formula & space group & case & functional & remark & result \\
\hline
melt-quenched amorphous Nb31Sn15Se54 (at.%) & - & - & ML-r2SCAN with HSE06's shift & a learned potential made the glass; this method failed a lab check & predicted Tauc gap 1.57 eV \\
β-Ga1.75In0.25O3/β-Ga1.25Al0.75O3 heterojunction (substrate: β-Al1.25Ga0.75O3(001)) & - & - & an ML model of a dielectric-dependent hybrid + spin-orbit coupling & this method failed a lab check & valence band discontinuity ΔEv (positive if higher in β-In0.25Ga1.75O3) 0.13 eV \\
Mg2MnInSb3 & Pm & - & ML-r2SCAN+rVV10 & - & conduction-band effective mass 0.42 m0 \\
Pm-3m KMnF3(111) on F-43m CuI(111)A, fit 3 & - & - & ML-r2SCAN+rVV10 with HSE06 band edges & - & valence band discontinuity ΔEv (positive if higher in KMnF3) -1.51 eV \\
Ga0.75Al0.25As/Ga0.875Al0.125As heterojunction (substrate: AlAs0.875Sb0.125(001)) & - & - & ML-HSE06 + spin-orbit coupling & this method failed a lab check & conduction band discontinuity ΔEc (positive if higher in Al0.125Ga0.875As) -0.11 eV \\
tetragonal MnZn4Se5 & I-4 & - & ML-r2SCAN+rVV10 & - & ΔEf -0.83 eV atom⁻¹ \\
YInTe3 & Cmc21 & Te on In's site & ML-r2SCAN+rVV10 with HSE06 band edges & further charges may be stable & ε(+/0) − Ev 0.48 eV \\
Ga0.5Al0.5As/Al0.9375In0.0625As heterojunction (substrate: In0.625Ga0.375As(001)) & - & - & ML-HSE06 + spin-orbit coupling & this method failed a lab check & valence band discontinuity ΔEv (positive if higher in Al0.5Ga0.5As) 0.27 eV \\
tetragonal SnBe2SiAs4 & I-4 & Ge_As defect & an ML model of the study of a defect (r2SCAN, against HSE06's band edges) & further charges may be stable & defect formation energy for a midgap Fermi level, minimized over the allowed atomic chemical potentials 0.84 eV \\
LaCu2SbAs & P4/nmm & - & ML-r²SCAN & - & modulus of rigidity (G) 36.4 GPa \\
VRh3 on AlP(110) & - & - & ML-r2SCAN with HSE06 band edges & this method failed a lab check & ΦBn 0.80 eV \\
hexagonal NbSeS(0001) slab & P-6m2 & - & ML-r2SCAN+rVV10 & - & specific surface energy 0.19 J m-2 \\
orthorhombic CoHfGe(210) slab & Pnma & - & ML-RPBE & - & ΔE_ads(OH) at the RPBE level -1.10 eV \\
rhombohedral Ca2Tl2Te3 & R-3m & - & ML-r²SCAN & - & conduction-band effective mass 0.54 m0 \\
C15H11AsOS2 & Cc & (010) surface & ML-r²SCAN & - & specific surface energy 0.06 J m-2 \\
AlAs/Ga0.75Al0.25P heterojunction (substrate: GaP(110)) & - & - & ML-HSE06 + spin-orbit coupling & this method failed a lab check & valence band discontinuity ΔEv (positive if higher in AlAs) 0.34 eV \\